At the ML-r²SCAN shifted to the HSE06 gap level, CaAl<sub>4</sub>Te<sub>7</sub> [Pnma, #62] shows a Δn(λ → ∞) of 0.070.